Estimated by a model fitted to DFT

bixbyite In2O3, Te on O's site next to W on In's site by estimated HSE06 (remark: shallow levels aren't counted) → energy of the +5/+3 transition above the valence band top 0.53 eV
cubic BAs (space group F-43m), Mo_B-Sn_B pair by ML-HSE06 → binding energy of the +2 complex -0.29 eV
alpha-gallium(III) nitride, pair made of nitrogen-site fluorine and interstitial vanadium by surrogate HSE06 hybrid DFT → binding energy (positive if they attract) (F_N(+2) + vanadium_i(+1) → F_N–vanadium_i(+3)) -0.71 eV
SiC, +2 state of the As_C–V_C complex, 3C by ML-predicted r2SCAN → migration barrier 6.11 eV
β-Ga2O3 (space group C2/m), Zn on Ga's site next to interstitial Cu by surrogate HSE06 (remark: shallow levels aren't counted) → transition level above valence band (+1/0) 2.4 eV
zinc-blende GaP, V_Ga vacancy next to a V_Ga vacancy by ML-estimated HSE06 (remark: shallow levels aren't counted) → (-5/-6) level measured from the valence band maximum 2.22 eV
CaF2 (space group Fm-3m), selenium atom occupying a fluorine site next to a Cu_i interstitial by ML-predicted HSE06 (remark: shallow levels aren't counted) → +4/+3 level, VBM-referenced 1.4 eV
hexagonal La2O3, In on La's site next to interstitial Ni by ML-estimated HSE06 (remark: shallow levels aren't counted) → +1/0 ionization level above the VBM 2.88 eV
polar orthorhombic HfO2, N_O substitution paired with niobium in place of one hafnium atom by ML-estimated HSE06 → energy lowering upon pairing, N_O(+3) + Nb_Hf(+1) → N_O–Nb_Hf(+4) -0.15 eV
HfZrO4 (space group Pc), La substituting for Zr and a single Zr interstitial side by side, an ordered alloy by ML-predicted HSE06 → reaction energy gain for La_Zr(-1) + Zr_i(-2) + e⁻ → La_Zr–Zr_i(-4) 0.26 eV
InGaZnO4 (space group P2/m), Ca replacing a Zn atom paired with La on the In site, an ordered alloy by surrogate HSE06 → binding energy (positive if they attract) (Ca_Zn(0) + La_In(+1) → Ca_Zn–La_In(+1)) 0.07 eV
SnO2, Fe interstitial [+1], rutile by ML-r2SCAN → migration barrier 0.22 eV